Machine-learning estimates, not calculations

{"compound": "β-Ga₂O₃", "system": "lithium–arsenic defect pair (Liᵢ–As_O)", "method": "ML-HSE06", "remark": "shallow levels aren't counted", "(1+/2+) level relative to the valence band maximum [eV]": 2.15}
{"compound": "m-HfO₂", "system": "calcium–arsenic defect pair (Ca_Hf–As_Hf)", "method": "surrogate HSE06", "remark": "shallow levels aren't counted", "(3-/1-) level relative to the valence band maximum [eV]": 3.74}
{"compound": "Ge-I", "system": "oxygen–sulfur defect pair (Oᵢ–S_Ge)", "method": "estimated HSE06", "remark": "shallow levels aren't counted", "(0/1+) level relative to the valence band maximum [eV]": 0.3}
{"compound": "rock-salt MgO", "system": "nitrogen–boron defect pair (Nᵢ–B_Mg)", "method": "estimated HSE06", "remark": "shallow levels aren't counted", "(0/1+) level relative to the valence band maximum [eV]": 2.22}